Output of a DFT surrogate for materials that may not exist.

Calculations on RbMg2K2Cl7 (No. 12) with ML-r²SCAN+rVV10 shifted to the HSE06 gap yield an estimated absorption onset relative to the band gap of 0.209 eV.
Calculations on Ag2NbXeF11 (P1) with ML-r²SCAN+rVV10 yield a volume of 15.9 Å³ per atom.
With ML-DFT-HSE06, we obtain for C2S3Cl2 (No. 4) an estimated minimum direct energy gap of 3.15 eV.
With ML-DFT-r2SCAN, we obtain for Mg4P2O9 (No. 165) a polaron mass for holes of 12.3 m0.
With ML-DFT-r2SCAN, we obtain for La6Ta2Ge3Se8 (No. 166) a g(EF) of 0.159 per eV per atom.
With ML-DFT-r2SCAN, we obtain for BaPtAl4 (Pmma) a modulus of hydrostatic compression of 55 GPa.
Calculations on HgTiO3 (No. 12) with ML-DFT-r2SCAN yield a highest phonon frequency ω_max of 845 1/cm.
With ML-DFT-r2SCAN, we obtain for Cu4Au3Al (No. 123) an estimated band gap with SOC of 0.00 eV.
Calculations on Na2S (No. 223) with ML-r²SCAN+rVV10 yield a largest phonon DOS gap of 2 1/cm.
With ML-DFT-r2SCAN, we obtain for Si3Ir6Pd8Au6 (No. 139) an ε2 at 0.75 eV excluding the intraband (Drude) term of 71.
Calculations on BaLa2CoBi (P-4m2) with ML-r²SCAN+rVV10 yield a mean acoustic wave velocity of 1.96 km s⁻¹.
Calculations on Al6GaBTe3Se9 (No. 9) with ML-r²SCAN+rVV10 and r²SCAN yield an infrared intensity sum of 5588 km/mol.
Calculations on Sr5Mg2Ag2Au2 (No. 1) with ML-DFT-r2SCAN yield a width of the energy range where the principal components of Re ε differ in sign of 0.000 eV.
With ML-r²SCANh, of the electrons alone, at long wavelengths, we obtain for Ga2InN3 (No. 17) a refractive index (RI) of 2.40.
With ML-DFT-r2SCAN, we obtain for Sc9TiAl2 (No. 5) a resistivity–mean free path product along the best axis of 32.8 ×10⁻¹⁶ Ω m².
Calculations on a S(i) center in beta-NaFeO2-type LiGaS2 (in the growth that favours it most) with ML-r²SCAN with HSE06 band edges (remark: further charges may be stable) yield an E_f(q = +2, EF = E_VBM) of 0.28 eV.
Calculations on NH4AgI3 (P-4m2) with ML-DFT-r2SCAN yield a g(EF) of 0.205 per eV per atom.
Calculations on GeSi3NH4I (No. 2) with ML-r²SCAN and r²SCAN+rVV10 yield an ionic dielectric constant ε_ion of 1.28.
With ML-DFT-HSE06, we obtain for the Sr2Fe4OF15 (110) surface (No. 62) (from the bulk band edges) a conduction band minimum below the vacuum level of 5.60 eV.
Calculations on Nb3Sn(110) [Pm-3n] on an YScO3(110) [Pnma] substrate with ML-r²SCAN+rVV10 with HSE06 band edges (remark: this method failed a lab check) yield a ΦBp of 4.19 eV.
With ML-DFT-r2SCAN, we obtain for Y5Ir2Te (I4/mcm) a 400–700 nm absorption cross section per volume of a sphere in water in the small-particle limit of 16.6 μm²/μm³.
Calculations on Ca2Al9Ni2BiAu3 (No. 65) with ML-DFT-r2SCAN yield an elastic modulus (E) of 116 GPa.
With ML-DFT-r2SCAN, we obtain for ordered Sr0.25Ca0.75Te (No. 123) an estimated aV (lowest direct gap) of 2.43 eV.
Calculations on Ba8Al5In2Ni4 (No. 166) with ML-DFT-r2SCAN yield a stiffness matrix element C11 of 51 GPa.